Surrogate-model predictions

Calculations on substitutional Ta on the Hf site directly beside the Cu_i defect in monoclinic HfO2 (space group P21/c) with surrogate HSE06 yield a binding energy of the neutral pair of 0.66 eV.